Estimates for ideal, clean interfaces

NdS(100) [Fm-3m]/RbHoSe$_2$(11-20) [R-3m] interface | ML-estimated r2SCAN+rVV10 (remark: this method failed a lab check: work of separation) | work of separation 0.76 J m-2
Y$_4$C$_5$(010) [Pbam]/CuS(0001) [P6$_3$/mmc] interface | ML-estimated r2SCAN+rVV10 | work of separation 3.95 J m-2